Machine-learning estimates for real and hypothetical materials (not calculations):

## Pd6SnB2 in I41/amd, (110) surface
ML-DFT-r2SCAN results
surface energy γ: 1.35 J/m^2

## Ni$_{3}$PtSi$_{4}$ in P2$_{1}$/m, no. 11, (100) facet
ML-DFT-r2SCAN results
surface energy γ: 1.91 J/m^2

## MgRh2 in P63/mmc, (10-10) surface
ML-r2SCAN+rVV10 results
surface energy γ: 2.04 J/m^2

## Al$_{2}$Mg in P4/nmm, no. 129, (001) facet
ML-DFT-r2SCAN results
surface energy γ: 0.80 J/m^2

## Cu$_{4}$Sb$_{2}$Sr in R-3m, no. 166, (11-20) facet
ML-r2SCAN+rVV10 results
surface energy γ: 0.92 J/m^2

## CdLi$_{2}$SnTe$_{4}$ in I-42m, no. 121, (001) facet
ML-DFT-r2SCAN results
surface energy γ: 0.29 J/m^2

## BePt$_{6}$Rh$_{4}$TeY$_{5}$ in Amm2, no. 38, (031) facet
ML-DFT-r2SCAN results
surface energy γ: 1.48 J/m^2

## Mg3Ho6O11 in P-3m1, (01-12) surface
ML-DFT-r2SCAN results
surface energy γ: 1.14 J/m^2

## CaHIS in P6$_{3}$mc, no. 186, (10-18) facet
ML-r2SCAN+rVV10 results
surface energy γ: 0.32 J/m^2

## CuNO$_{6}$W in P2$_{1}$/c, no. 14, (111) facet
ML-r2SCAN+rVV10 results
surface energy γ: 0.38 J/m^2

## Al$_{2}$Cu$_{2}$Er$_{4}$O$_{4}$S$_{3}$ in R-3m, no. 166, (0001) facet
ML-DFT-r2SCAN results
surface energy γ: 0.92 J/m^2

## Sn5As6 in P-3m1, (0001) surface
ML-DFT-r2SCAN results
surface energy γ: 0.07 J/m^2

## Al$_{2}$Ge$_{2}$Y in P-3m1, no. 164, (0001) facet
ML-r2SCAN+rVV10 results
surface energy γ: 0.92 J/m^2

## LaY2Hf3N6 in Cc, (010) surface
ML-DFT-r2SCAN results
surface energy γ: 1.34 J/m^2

## AlBa$_{3}$N$_{3}$ in P6$_{3}$/m, no. 176, (10-12) facet
ML-r2SCAN+rVV10 results
surface energy γ: 0.59 J/m^2

## L21 Au$_{2}$InU, (110) facet
ML-DFT-r2SCAN results
surface energy γ: 1.12 J/m^2